# Neural-network predictions for real and hypothetical materials

ML-HSE06 with spin-orbit coupling where it matters, averaged at 300 K, over all directions gives copper tantalum sulfide (Cu3TaS4) [P-43m, #215] (carriers: holes) a ⟨mh*⟩ (HSE06) of 0.97 m₀.
ML-r²SCAN gives LaOSe [Cmce] an effective mass of holes of 0.54 m₀.